Surrogate-model predictions

Pm-3m PrMg(111) on P42/mnm MoO2(101) by ML-r2SCAN+rVV10 → work of separation 3.36 J/m²